Estimated by a model fitted to DFT

| formula | space group | system | functional | binding energy (positive if they attract) (Nb_Hf(+1) + Ti_Hf(-1) → Nb_Hf–Ti_Hf(0)) [eV] |
|---|---|---|---|---|
| HfO2 | Pca21 | Nb on Hf's site next to Ti on Hf's site | ML-HSE06 | 0.31 |